Estimates for ideal, clean interfaces

Calculations on a NiSb2 (010)/Fe (100) junction with ML-estimated r2SCAN+rVV10 yield a work per unit area to separate the interface into two free surfaces of 2.59 J m-2. Calculations on a Mo2C (101)/fcc Co (110) junction with ML-estimated r2SCAN+rVV10 yield a work per unit area to separate the interface into two free surfaces of 4.71 J m-2. With ML-estimated r2SCAN+rVV10, we obtain for a HgF2 (111)/CuInO2 (01-12) junction a work per unit area to separate the interface into two free surfaces of 1.36 J m-2. With ML-estimated r2SCAN+rVV10, we obtain for P63/mmc Hf2S(0001) on Pnma Ca2Ge(001) (remark: this method failed a lab check: work of separation) a work per unit area to separate the interface into two free surfaces of 1.92 J m-2.